# ML estimates for materials that may not exist (not simulated directly)

ML-RPBE run on LaFe9Si4 in I4/mcm, (110) surface finished: chlorine adsorption energy calculated with the RPBE functional = -2.04 eV
ML-RPBE run on (110)-oriented Mg2Sc surface in I4/mmm finished: RPBE-calculated adsorption energy E_ads for CO = -1.96 eV
ML-RPBE run on (10-11)-oriented CuRhMgSr surface in R3m finished: hydrogen adsorption energy calculated with the RPBE functional = -0.48 eV
ML-DFT (r2SCAN) run on (100)-oriented In8Ni4La surface in I4/mmm finished: Ead of O using r²SCAN = -0.93 eV